H solute in Cu at 750 K
functional: ML-r2SCAN meta-GGA
grain boundary segregation free energy: -0.20 eV

Hf solute in Ag at 700 K
functional: ML-r2SCAN meta-GGA
grain boundary segregation free energy: -0.08 eV

Cd solute in Rh at 550 K
functional: ML-r2SCAN meta-GGA
grain boundary segregation free energy: -0.60 eV

S in Pt at 450 K
functional: ML-r2SCAN meta-GGA
grain boundary segregation free energy: -1.27 eV

Te in Pt at 400 K
functional: ML-r2SCAN meta-GGA
grain boundary segregation free energy: -0.81 eV

Sr solute in Ni at 850 K
functional: ML-r2SCAN meta-GGA
grain boundary segregation free energy: -2.16 eV

Sc solute in Ni at 700 K
functional: ML-r2SCAN meta-GGA
grain boundary segregation free energy: -0.92 eV

hydrogen in hexagonal close-packed cobalt at 600 K
functional: ML-r2SCAN meta-GGA
grain boundary segregation free energy: -0.17 eV

N in W at 900 K
functional: ML-r2SCAN meta-GGA
grain boundary segregation free energy: -2.75 eV

Bi solute in W at 800 K
functional: ML-r2SCAN meta-GGA
grain boundary segregation free energy: -2.31 eV

I in Cu at 750 K
functional: ML-r2SCAN meta-GGA
grain boundary segregation free energy: -1.27 eV

Li in Cu at 450 K
functional: ML-r2SCAN meta-GGA
grain boundary segregation free energy: -0.26 eV

W solute in Ta at 550 K
functional: ML-r2SCAN meta-GGA
grain boundary segregation free energy: -0.14 eV

Cd in Ta at 900 K
functional: ML-r2SCAN meta-GGA
grain boundary segregation free energy: -0.40 eV

Na solute in Rh at 600 K
functional: ML-r2SCAN meta-GGA
grain boundary segregation free energy: -0.75 eV

Zr in Pt at 700 K
functional: ML-r2SCAN meta-GGA
grain boundary segregation free energy: -0.16 eV

O in Ta at 850 K
functional: ML-r2SCAN meta-GGA
grain boundary segregation free energy: -1.32 eV

I solute in Ag at 650 K
functional: ML-r2SCAN meta-GGA
grain boundary segregation free energy: -0.62 eV

Pd solute in Mo at 650 K
functional: ML-r2SCAN meta-GGA
grain boundary segregation free energy: -1.16 eV

In solute in Cu at 850 K
functional: ML-r2SCAN meta-GGA
grain boundary segregation free energy: -0.54 eV

As solute in Au at 650 K
functional: ML-r2SCAN meta-GGA
grain boundary segregation free energy: -0.38 eV

N solute in Ta at 600 K
functional: ML-r2SCAN meta-GGA
grain boundary segregation free energy: -1.30 eV

La in Al at 550 K
functional: ML-r2SCAN meta-GGA
grain boundary segregation free energy: -1.81 eV

Tc in Co at 550 K
functional: ML-r2SCAN meta-GGA
grain boundary segregation free energy: -0.24 eV